Approximate values: calculated results with some random noise added.

Using approximate HSE06, we find that the complex binding energy (neutral defects, energy released on pairing) for the (Zr_Al + Mg_Al) complex in aluminum nitride is about 5.10 eV.
This section concerns the (H_i + B_Ge) complex in germanium, whose complex binding energy (neutral defects, energy released on pairing) in approximate HSE06 is about 1.05 eV.
Property: complex binding energy (neutral defects, energy released on pairing); system: the (F_i + Ge_Si) complex in α-quartz silicon dioxide (No. 154) (remark: Ge_Si–F_i can rearrange into a lower defect; F_i can rearrange into a lower defect); approximate HSE06 value: about 0.39 eV.
Next is the (Ti_Ga + Be_Ga) complex in β-gallium(III) oxide, where approximate HSE06 puts the complex binding energy (neutral defects, energy released on pairing) at 3.1 eV.
Method: approximate HSE06; property: complex binding energy (neutral defects, energy released on pairing); structure: N on S's site next to Se on S's site in 2H-MoS2 (P63/mmc); value: 0.19 eV.
Here the complex binding energy (neutral defects, energy released on pairing) for the (Ga_i + Zn_Ga) complex in gallium(III) nitride (remark: Zn_Ga–Ga_i(0) has rearranged away from the named sites) is given by approximate HSE06 as about 4.1 eV.
The approximate HSE06 complex binding energy (neutral defects, energy released on pairing) for Y on Ti's site next to interstitial H in anatase TiO2 (I41/amd) is 3.3 eV.
With exchange and correlation described by approximate HSE06, the complex binding energy (neutral defects, energy released on pairing) for the (V_W + Cl_Se) complex in 2H-tungsten diselenide (No. 194) is 2.85 eV.
The complex binding energy (neutral defects, energy released on pairing) obtained with approximate HSE06 for the (Ta_Sn + N_O) complex in tetragonal rutile stannic oxide is about 0.99 eV.
Approximate HSE06 complex binding energy (neutral defects, energy released on pairing) for the (Mg_Ga + B_Ga) complex in gallium(III) nitride: 0.59 eV.
For the (Si_Y + Ge_Y) complex in cubic yttria (No. 206), the complex binding energy (neutral defects, energy released on pairing) expected from approximate HSE06 is 3.16 eV.
The approximate HSE06 prediction for the complex binding energy (neutral defects, energy released on pairing) of the (Se_As + As_Ga) complex in gallium(III) arsenide is about 0.48 eV.
If approximate HSE06 is used for the (Se_As + Be_Ga) complex in gallium(III) arsenide, the resulting complex binding energy (neutral defects, energy released on pairing) is about 2.23 eV.
